Approximate values from a learned model (not calculations):

formula; space group; method; electrical resistivity at 300 K [micro-ohm cm]
rhombohedral Ac2Y3Cr3W21; R-3m, No. 166; ML-DFT (r2SCAN); 50
hexagonal UCoGa; P-62m, No. 189; ML-PBEsol with spin–orbit coupling; 105
rhombohedral Ba19Th9Pd2Rh6; R-3m, No. 166; ML-DFT (PBEsol); 112
trigonal TmAgGe; P3m1, No. 156; ML-DFT (r2SCAN); 48
rhombohedral YMgIn10Ni4; R-3m, No. 166; ML-DFT (PBEsol); 15.8
trigonal HfZr2C3; P-3m1, No. 164; ML-DFT (r2SCAN); 15.2
CuSb2; Imm2; ML-PBEsol with spin–orbit coupling; 18.8
trigonal AlSn2Bi; P-3, No. 147; ML-DFT (r2SCAN); 29.2
orthorhombic Zr3BeB5; Imma, No. 74; ML-DFT (r2SCAN); 10.3
orthorhombic ZrTi4NbSiSnN2; Cmcm, No. 63; ML-DFT (r2SCAN); 54
rhombohedral ordered YIn0.5Ga0.5; R3m, No. 160; ML-DFT (r2SCAN); 57
trigonal Pt2AgZn2; P-3m1, No. 164; ML-DFT (PBEsol); 5.4
ZrNbZnNiGe4; C2; ML-DFT (r2SCAN); 42.8
orthorhombic YTi2N3; Immm, No. 71; ML-DFT (r2SCAN); 37.3
monoclinic Sr2Ca3MnIn18Rh2; C2/m, No. 12; ML-DFT (r2SCAN); 42.6
tetragonal HfNbN; P42/n, No. 86; ML-DFT (r2SCAN); 39.7